Wherever a method is named below, the value is a machine-learned estimate of what it would give, not a calculation or measurement. Some random noise has been added.

Within the surrogate r2SCAN approximation, the minimum segregation energy (interface minus semiconductor interior, at the most favourable site) for the C interstitial where CoSi2 meets Ge(110) (remark: an idealized interface) takes the value -1.6 eV.
For a Be–Ta defect pair (Be_Ge–Ta_i) in diamond-cubic Ge (Fd-3m), we find the surrogate HSE06 pairing energy (positive = bound) for neutral defects to be about 2.33 eV.
[surrogate HSE06] The binding energy Eb (positive if bound) for neutral pair from neutral constituents for Ru on Ge's site next to Si on O's site in rutile GeO2 (P42/mnm) is 1.3 eV.
Result for a substitutional ruthenium impurity paired with a nickel interstitial defect in diamond-cubic germanium, surrogate HSE06 level, E_bind for neutral pair from neutral constituents (positive means attraction): 1.2 eV.
For a system consisting of a layer of Cu(001) on a substrate of SnO2(110) (rutile structure) with Zr at 12.8 atoms per nm² sandwiched between them (remark: this method failed a lab check: a work of adhesion's change between two substrates), the surrogate r2SCAN+rVV10 relaxed separation work (lower of the values for leaving the impurity on the film or on the substrate) is 0.98 J m⁻².
The predicted binding energy (positive if they attract) (between neutral defects) for Pd on Ti's site next to interstitial Ni in anatase TiO2 (I41/amd), using surrogate HSE06, is 3.40 eV.
For reference, the surrogate r2SCAN separation energy per unit area (after relaxation, impurity kept on the side that minimizes the energy) for the Pb(111)/B-terminated TaB2(0001) (aluminium diboride structure) boundary decorated with 0.57 ML of N (remark: not checked against measurements) is about 0.83 J m⁻².
In the surrogate HSE06 description of a pair made of a Si-site vacancy and vanadium substituting for Si in zinc-blende SiGe (an ordered alloy), the binding energy (positive if they attract) (between neutral defects) is 2.3 eV.
The value we adopt for the surrogate r2SCAN dopant segregation energy (positive if the dopant prefers the semiconductor interior to every interface site) of one Na atom in an interstitial position at the interface of SiGe(100) with an overlayer of Rh (remark: an idealized interface) is -2.4 eV.
For a substitutional C atom where Pd meets Si(100) (remark: an idealized interface), we find the surrogate r2SCAN segregation energy (energy change on moving the dopant from inside the semiconductor to its most stable interface site) to be -0.4 eV.
